Approximate values from a learned model for possibly hypothetical materials.

formula  symmetry  system  method  remark  result
CaY₄CuNi₃  P3̄m1  neutral copper monovacancy, Cu-rich  ML-DFT-r2SCAN  -  E_f 0.52 eV
AcZnIO₆  P312  -  ML-DFT-r2SCAN  -  hole eff. mass 5.5 m_0
KSbO3  R-3  -  ML-r2SCANh  without LO-TO splitting  maximum zone-center phonon frequency (no LO-TO splitting) 682 1/cm
TlFeTe₂  I4̄m2  -  ML-r2SCAN and r2SCAN+rVV10  -  low-frequency dielectric constant 31.3
orthorhombic YSi(010) on cubic PbS(100)  -  -  ML-r2SCAN+rVV10 with HSE06 band edges  this method failed a lab check  Schottky barrier height for electrons -0.38 eV
RuGa on GaN(0001)  -  -  ML-DFT-r2SCAN  -  interface energy 1.75 J m⁻²
Na₂InRhO₄  Fdd2  -  ML-DFT-r2SCAN  -  hole eff. mass 4.0 m_0
a-Sb–Te–Se (15 at.% Sb, 79 at.% Te and 6 at.% Se)  -  -  an ML model of a learned potential  -  volumetric mass density 5.93 g cm⁻³
ScAl₃ deposited on InP(100)  -  -  ML-DFT-r2SCAN  -  interface energy 0.30 J m⁻²
Ba₃Ca₃Sn₄O₁₅  Immm  -  ML-r2SCAN+U+rVV10  -  shear elastic modulus 75 GPa
Na₂ZnCd₂Te₄  C2/c  (110) surface plane  ML-DFT-r2SCAN  -  ionisation energy 5.10 eV
Si0.625Ge0.375/In0.3125Ga0.6875As0.9375P0.0625 on Ge(001)  -  -  ML-HSE06 + SOC  this method failed a lab check  VBO (Si₀.₆₂₅Ge₀.₃₇₅ − In₀.₃₁₂₅Ga₀.₆₈₇₅As₀.₉₃₇₅P₀.₀₆₂₅) 0.06 eV
NiIr₂Rh  R3̄m  -  ML-DFT-r2SCAN  -  predicted E_gap 0.00 eV
Gd₂SnBr₂  P3̄m1  (0001) surface plane  ML-r2SCAN+rVV10  -  ionisation energy 4.31 eV
Zr₁₀ScSiIr₁₂  R3̄m  -  ML-DFT-r2SCAN  -  B_0 210 GPa
CsK₂SiF₇  P4/mbm  (201) surface plane  ML-DFT-r2SCAN  -  E_surf 0.29 J m⁻²
Li2NdVMoO8  P1  -  ML-r2SCAN+rVV10  -  B_0 71 GPa
Ni–Zr–Nb amorphous alloy (58 at.% Ni, 32 at.% Zr and 10 at.% Nb)  -  -  ML-DFT-r2SCAN  a learned potential made the glass  volumetric mass density 8.02 g cm⁻³
Sc₆CdPt₂O₁₂  Aea2  -  ML-r2SCAN+U  -  hole eff. mass 2.18 m_0
C₅H₆Br₂N₂O₂  P1̄  (010) surface plane, from the bulk band edges  ML-DFT-HSE06  -  ionisation energy 6.45 eV
LaAlₓSc₁₋ₓO₃ (x = 0.25)/BaₓSr₁₋ₓHfO₃ (x = 0.5) interface (substrate: Sr₀.₅Pb₀.₅SnO₃(001))  -  -  an ML model of a dielectric-dependent hybrid + SOC  this method failed a lab check  VBO (LaAl₀.₂₅Sc₀.₇₅O₃ − Ba₀.₅Sr₀.₅HfO₃) 0.51 eV
LiCoPO₄  P31m  (101̄0) surface plane  ML-DFT-r2SCAN  -  ionisation energy 5.18 eV
ZrNi₃ deposited on GaSb(100)  -  -  ML-DFT-r2SCAN  -  interface energy 0.78 J m⁻²
Ho₅In₁₁Cu₂Pt₆  Im3̄m  -  ML-DFT-r2SCAN  -  B_0 106 GPa